{"formula": "InAs–ZnMgSe (Zn content 93.75%) heterointerface on InP(001)", "xc": "ML-HSE06 + SOC", "remark": "this method failed a lab check", "electron barrier from the first layer into the second [eV]": 0.79}
{"formula": "Y2ScN3", "sg": "P-3m1", "case": "interstitial H", "xc": "an ML model of the study of a defect (r²SCAN, against HSE06's band edges)", "remark": "further charges may be stable", "defect's formation energy in mid-gap, under the growth that favours it [eV]": 0.45}